Machine-learning estimates, not calculations

formula; system; theory; remark; result
GaN; Si on the N site paired with the vanadium interstitial; ML-DFT-HSE06; -; binding energy (positive means attraction) for neutral pair from neutral constituents 2.75 eV
m-HfO2; B-S pair (B_{Hf}–S_{O}); ML-estimated DFT-HSE06; shallow levels aren't counted; (3−/2−) triple acceptor level above the valence band 5.53 eV